Estimated by a model fitted to DFT

Crystal & Functional & Remark & Work of separation [J m-2] \\
\hline
matlockite-type BiOCl(001)/Pd(111) interface & estimated r²SCAN+rVV10 & this method failed a lab check: a work of adhesion's change between two substrates & 0.6 \\
hexagonal ZrB2(10-11)/cubic PbS(100) stack & estimated r²SCAN+rVV10 & this method failed a lab check: work of separation & 1.77 \\
hexagonal NbAu2(10-10)/trigonal Ta2N(0001) stack & estimated r²SCAN+rVV10 & - & 5.48 \\
orthorhombic PtGe(101)/tetragonal CdSiAs2(110) stack & estimated r²SCAN+rVV10 & this method failed a lab check: work of separation & 1.54 \\
orthorhombic PtSi(101)/hexagonal LiPd(10-11) stack & estimated r²SCAN+rVV10 & - & 2.6 \\
cubic BP(111)B/rhombohedral MgPSe3(0001) stack & estimated r²SCAN+rVV10 & - & 0.72 \\
P-3m1 Ta2C(0001) on Fdd2 PtF4(100) & estimated r²SCAN+rVV10 & this method failed a lab check: work of separation & 6.69 \\
hexagonal Ti3SiC2(0001)/orthorhombic LiC(112) stack & estimated r²SCAN+rVV10 & this method failed a lab check: work of separation & 2.7 \\
P42/mnm TaO2(110) on R-3m CaCN2(01-12) & estimated r²SCAN+rVV10 & this method failed a lab check: work of separation & 1.2 \\
monoclinic Ta2O5(110)/orthorhombic BaH2(001) stack & estimated r²SCAN+rVV10 & - & 1.56 \\
orthorhombic WTe2(001)/monoclinic MgV2O6(001) stack & estimated r²SCAN+rVV10 & this method failed a lab check: work of separation & 0.26 \\
tetragonal Zr3Te(110)/cubic TmAu(110) stack & estimated r²SCAN+rVV10 & - & 2.78 \\
tetragonal Nb5Se4(100)/orthorhombic CaCl2(100) stack & estimated r²SCAN+rVV10 & this method failed a lab check: work of separation & 0.3 \\
tetragonal CoPt(100)/orthorhombic Ru5Si3(110) stack & estimated r²SCAN+rVV10 & - & 4.28 \\
orthorhombic perovskite-type NaTaO3(010)/Ir(111) interface & estimated r²SCAN+rVV10 & this method failed a lab check: a work of adhesion's change between two substrates & 0.81 \\
orthorhombic Rb2PtS2(011)/rhombohedral RbHoSe2(10-14) stack & estimated r²SCAN+rVV10 & - & 0.36 \\
Fd-3m HfW2(100) on Fdd2 Sr3As4(110) & estimated r²SCAN+rVV10 & this method failed a lab check: work of separation & 2.94 \\
SiC(111)A [F-43m]/hexagonal Ba4Ta2O9(0001) stack & estimated r²SCAN+rVV10 & - & 0.76 \\
orthorhombic Ag2BaSnSe4(001)/monoclinic YNbO4(010) stack & estimated r²SCAN+rVV10 & - & 0.5 \\
tetragonal WSi2(001)/rhombohedral RbLuSe2(11-20) stack & estimated r²SCAN+rVV10 & this method failed a lab check: work of separation & 0.92 \\
cubic HfC(100)/cubic HoRh(111) stack & estimated r²SCAN+rVV10 & - & 2.84 \\
aluminium diboride-type YB2(10−11)/Rh(111) interface & estimated r²SCAN+rVV10 & this method has passed no lab check, and failed one on pairs that react & 4.25 \\
tetragonal MoO2(100)/cubic K(111) stack & estimated r²SCAN+rVV10 & - & 1.49 \\
Nb(110) on PbF2(111) (fluorite structure) & estimated r²SCAN+rVV10 & this method failed a lab check: a work of adhesion's change between two substrates & 1.47 \\
cubic Al(111)/cubic ErMg(111) stack & estimated r²SCAN+rVV10 & - & 2.33 \\
trigonal PtSe2(0001)/orthorhombic MgSiN2(100) stack & estimated r²SCAN+rVV10 & this method failed a lab check: work of separation & 0.66 \\
rhombohedral InSe(0001)/cubic PbF2(111) stack & estimated r²SCAN+rVV10 & - & 0.35 \\
tetragonal Zr3Si(100)/rhombohedral Zr3O(10-11) stack & estimated r²SCAN+rVV10 & - & 3.72 \\
cubic TiNiSn(110)/orthorhombic LaYO3(100) stack & estimated r²SCAN+rVV10 & - & 2.24 \\
TiSi-terminated Mn5Si3-type Ti5Si3(0001)/Nb(110) interface & estimated r²SCAN+rVV10 & this method has passed no lab check, and failed one on pairs that react & 3.99 \\
rhombohedral NdAlO3(0001)/orthorhombic PbO(100) stack & estimated r²SCAN+rVV10 & - & 0.52 \\
cubic V(110)/orthorhombic FeSe2(010) stack & estimated r²SCAN+rVV10 & this method failed a lab check: work of separation & 3.03 \\